These calculated values have been blurred a little, so none is exact

approximate HSE06 predicts that a magnesium–oxygen divacancy in MgO has an E_b (energy released on pairing) for V_Mg[−2] + V_O[+1] -> (V_Mg–V_O)[−1] of 1.62 eV.
approximate HSE06 predicts that a complex of a niobium substitutional on tungsten and the tungsten vacancy in 2H-WSe2 has an E_b (energy released on pairing) for Nb_W[−1] + V_W[0] + h⁺ -> (Nb_W–V_W)[0] of 0.77 eV.
approximate HSE06 gives C on Al's site next to Cl on O's site in α-Al2O3 in R-3c (remark: C_Al–Cl_O(-4) can rearrange into a lower defect; C_Al–Cl_O(-4) has rearranged away from the named sites; C_Al–Cl_O(-4) may not be converged; C_Al–Cl_O can rearrange into a lower defect; the host may rearrange around C_Al(-3); the host may rearrange around Cl_O(-1)) an E_b (energy released on pairing) for C_Al[−3] + Cl_O[−1] -> (C_Al–Cl_O)[−4] of 5.68 eV.
approximate HSE06 predicts that a complex of a carbon substitutional on oxygen and a tungsten substitutional on hafnium in monoclinic HfO2 in P21/c (remark: C_O–W_Hf can rearrange into a lower defect) has a (0/−1) CTL above the VBM of 4.33 eV.
approximate HSE06 gives a complex of a sulfur substitutional on phosphorus and hydrogen at an interstitial site in InP an E_b (energy released on pairing) for S_P[+1] + H_i[+1] -> (S_P–H_i)[+2] of 0.09 eV.
approximate r2SCAN predicts that diffusion of carbon-site gallium via carbon vacancies in diamond-cubic C in Fd-3m (-2 charge state, unpaired electrons: 1) (remark: r2SCAN's barrier changed by -0.39 eV from the smaller supercell to the larger, so it may not be converged in the cell's size) has a migration energy (E_m) for three-dimensional transport of 8.33 eV.
approximate r2SCAN gives interstitial gallium (Ga_i) diffusion in hexagonal La2O3 in P-3m1 (+1 charge state) a 2D migration barrier in the (0 0 1) plane of 1.47 eV.
approximate HSE06 gives Li on Zn's site next to a vacancy of Zn in wurtzite ZnO in P63mc (remark: Li_Zn–v_Zn(+1) can rearrange into a lower defect; a level of Li_Zn(0) may be missing; Li_Zn probably holds its hole too weakly here) an E_b (energy released on pairing) for Li_Zn[0] + V_Zn[+1] -> (Li_Zn–V_Zn)[+1] of 0.52 eV.
approximate HSE06 predicts that a complex of a germanium substitutional on silicon and a titanium substitutional on silicon in beta-Si3N4 in P63/m (remark: Ge_Si–Ti_Si(-3) has rearranged away from the named sites; some electrons of Ge_Si–Ti_Si(-3) may be the host's own) has an E_b (energy released on pairing) for Ge_Si[−2] + Ti_Si[−1] -> (Ge_Si–Ti_Si)[−3] of -0.32 eV.
approximate HSE06 gives a complex of a sodium substitutional on cadmium and a sodium substitutional on cadmium in CdTe an E_b (energy released on pairing) for Fermi energy at mid-gap of -0.54 eV.
approximate HSE06 gives a complex of a nitrogen substitutional on oxygen and a silicon substitutional on scandium in cubic Sc2O3 a (+1/0) CTL above the VBM of 2.13 eV.
approximate HSE06 predicts that a complex of a beryllium substitutional on gallium and hydrogen at an interstitial site in β-Ga2O3 in C2/m has an E_b (energy released on pairing) for Be_Ga[0] + H_i[+1] -> (Be_Ga–H_i)[+1] of 0.48 eV.
approximate r2SCAN predicts that Ar migration by the interstitial mechanism in YOF in R-3m (rhombohedral, charge 0) has a 2D migration barrier in the (0 0 1) plane of 0.41 eV.
approximate HSE06 gives a complex of a germanium substitutional on zirconium and a tantalum substitutional on zirconium in monoclinic ZrO2 an E_b (energy released on pairing) for neutral defects of 0.86 eV.
approximate HSE06 gives N on B's site next to O on N's site in h-BN in P63/mmc an E_b (energy released on pairing) for N_B[0] + O_N[+1] -> (N_B–O_N)[+1] of 0.93 eV.
approximate HSE06 predicts that Fe migration by the interstitial mechanism in SiGe in F-43m (ordered zinc-blende, charge 0, unpaired electrons: 2) (remark: The search reached its limit of time before it had tried every likely hop, so a lower path is likelier than usual) has a migration energy (E_m) for three-dimensional transport of 0.66 eV.
approximate HSE06 predicts that a complex of a fluorine substitutional on carbon and fluorine at an interstitial site in 4H-SiC has an E_b (energy released on pairing) for F_C[+1] + F_i[−1] -> (F_C–F_i)[0] of 1.83 eV.
approximate HSE06 gives a complex of gallium on the zinc site and the zinc vacancy in ZnGaInO4 in P2/m (modeled as an ordered alloy) an E_b (energy released on pairing) for Ga_Zn[+1] + V_Zn[−2] -> (Ga_Zn–V_Zn)[−1] of 1.21 eV.
approximate HSE06 gives La on Hf's site next to La on Zr's site in HfZrO4 in Pc (an ordered alloy) an E_b (energy released on pairing) for La_Hf[0] + La_Zr[0] -> (La_Hf–La_Zr)[0] of 0.59 eV.
approximate HSE06 predicts that Be migration by the interstitial mechanism in TiO2 in I41/amd (anatase, charge +2) has a migration energy (E_m) for three-dimensional transport of 1.53 eV.
approximate HSE06 predicts that La on Ca's site next to interstitial H in CaF2 in Fm-3m (remark: the host may rearrange around La_Ca–H_i(-1); the host may rearrange around La_Ca–H_i(-2)) has a (−1/−2) CTL above the VBM of 8.87 eV.
approximate r2SCAN gives In migration by the vacancy mechanism in Pt in Fm-3m (fcc, on Pt's site, paired with a vacancy of Pt) a migration energy (E_m) for three-dimensional transport of 1.81 eV.
approximate HSE06 predicts that Li on Ga's site next to interstitial H in wurtzite GaN in P63mc has an E_b (energy released on pairing) for Li_Ga[0] + H_i[+1] -> (Li_Ga–H_i)[+1] of 1.05 eV.
approximate HSE06 gives a complex of a chlorine substitutional on oxygen and a chlorine substitutional on oxygen in cuprite (Cu2O) an E_b (energy released on pairing) for Cl_O[0] + Cl_O[+1] -> (Cl_O–Cl_O)[+1] of 0.95 eV.